Estimates, from a fitted model

Each compound, then its ML-estimated Debye temperature [K]
LaSbAsO [#129] | 251
Yb9Bi9Cd4 | 150
GdMgOP | 401
TbOs2Ge2 | 270
YGaPd2 [#62] | 247
Ca4Hf3Ge5 | 293
MgNi3N7 | 547
KCaAs | 250
Sr2Sc4ZnS9 | 360
Sb0.5Bi0.5Se0.963 | 173
Sr3Mo2F18 | 292
Na4VFeO6 | 421
Fe1.43Rh0.57 | 370
Ag9Ni0.06Pd0.94 | 236
CaSi2Cu9 | 364
TaNb2 | 259
V3Cr2As2P | 457
TiAs2F2O6 | 383
Ba3Mn6In2Sb8 | 208
BSb3Rh [#65] | 288
ZnC4H4S8 | 223
LiBi2 | 125
Ba0.43Eu0.57Pb3 | 129
KBeSb | 281
Mg0.54Fe2.46P | 425
Cs2Rb3Al2H11 | 233
MnSbS | 269
As2Si0.03Sn0.97 | 237
Nd3Pd4Si4 | 287
Ag(NiSe)2 | 220
Sn3Sb3Au7 | 136
Co2Ag5O6 | 236